{"compound": "trigonal BaThIn3Ga9Si6Ir2", "space_group": "P3m1, #156", "system": "(11-20) slab", "method": "ML-r²SCAN", "E_vac − E_F [eV]": 4.1}
{"compound": "triclinic WSb2F", "space_group": "P-1, #2", "system": "(1 0 0) slab", "method": "ML-r²SCAN+rVV10", "E_vac − E_F [eV]": 4.7}
{"compound": "Ni5Bi3Ir3Pt5", "space_group": "Pmma", "system": "(111) surface", "method": "ML-r²SCAN+rVV10", "E_vac − E_F [eV]": 4.5}
{"compound": "cubic Ti3Cd3N", "space_group": "Fd-3m, #227", "system": "(1 1 0) slab", "method": "ML-r²SCAN+rVV10", "E_vac − E_F [eV]": 4.0}